Estimates for ideal, clean interfaces

Formula; Functional; Remark; Result
YB12(110)/ZnTe(110) junction; ML-r²SCAN+rVV10; this method failed a lab check: work of separation; work of interfacial separation 1.21 J/m2
P41212 Ti5Si4(101) on I4/mmm Mn2Au(001); ML-r²SCAN+rVV10; -; work of interfacial separation 3.33 J/m2
ErMg(110)/Y2MoO6(010) junction; ML-r²SCAN+rVV10; this method failed a lab check: work of separation; work of interfacial separation 2.81 J/m2
LaSF(101)/AlInAs2(100) [zincblende (110)] junction; ML-r²SCAN+rVV10; -; work of interfacial separation 0.99 J/m2
Fd-3m C(110) on P-1 Nb2Se9(001); ML-r²SCAN+rVV10; -; work of interfacial separation 0.98 J/m2
Fm-3m Ir(110) on Pnma SrIn2O4(001); ML-r²SCAN+rVV10; this method failed a lab check: work of separation; work of interfacial separation 2.13 J/m2
Mo5Si3(110)/trigonal SiO2(10-11) junction; ML-r²SCAN+rVV10; this method failed a lab check: work of separation; work of interfacial separation 2.59 J/m2
Hf(0001)/SrZn2As2(10-11) junction; ML-r²SCAN+rVV10; this method failed a lab check: work of separation; work of interfacial separation 1.85 J/m2
LaZn5(10-10)/Nb4O5(101) junction; ML-r²SCAN+rVV10; -; work of interfacial separation 2.32 J/m2
NbAu2(11-20)/Sb2Se3(100) junction; ML-r²SCAN+rVV10; this method failed a lab check: work of separation; work of interfacial separation 1.68 J/m2
Sn(100) coating on BaO-terminated BaTiO3(001) (cubic perovskite structure); ML-r²SCAN+rVV10; this method failed a lab check: a work of adhesion's change between two substrates; work of separation (WoS) 0.51 J/m2
Ir3Si(001)/Cu2ZnSnS4(100) junction; ML-r²SCAN+rVV10; this method failed a lab check: work of separation; work of interfacial separation 2.73 J/m2
Au(111)/NbGa3(101) junction; ML-r²SCAN+rVV10; -; work of interfacial separation 2.67 J/m2
CuTe(001)/NiAs(10-10) junction; ML-r²SCAN+rVV10; -; work of interfacial separation 0.38 J/m2
PrB6(111)/Cu2SnTe3(121) junction; ML-r²SCAN+rVV10; -; work of interfacial separation 0.74 J/m2
CuAu(101)/AgAlTe2(110) junction; ML-r²SCAN+rVV10; this method failed a lab check: work of separation; work of interfacial separation 1.27 J/m2
Rh(110)/hexagonal CdSe(10-10) junction; ML-r²SCAN+rVV10; this method failed a lab check: work of separation; work of interfacial separation 2.03 J/m2
TiAl(110)/cubic CdSe(100) junction; ML-r²SCAN+rVV10; this method failed a lab check: work of separation; work of interfacial separation 1.74 J/m2
NaCl(100)/Ba2PCl(01-12) junction; ML-r²SCAN+rVV10; -; work of interfacial separation 0.33 J/m2
tetragonal GeO2(100)/NaMgF3(010) junction; ML-r²SCAN+rVV10; -; work of interfacial separation 0.39 J/m2
ThRh3(111)/RuP2(010) junction; ML-r²SCAN+rVV10; this method failed a lab check: work of separation; work of interfacial separation 4.23 J/m2
Ba3P4(010)/SrF2(110) junction; ML-r²SCAN+rVV10; -; work of interfacial separation 0.65 J/m2
Be(0001) coating on Ga-terminated Ti2GaC(0001) (211 MAX structure); ML-r²SCAN+rVV10; this method has passed no lab check, and failed one on pairs that react; work of separation (WoS) 2.47 J/m2
NdCd(100)/SrTiO3(100) junction; ML-r²SCAN+rVV10; this method failed a lab check: work of separation; work of interfacial separation 3.17 J/m2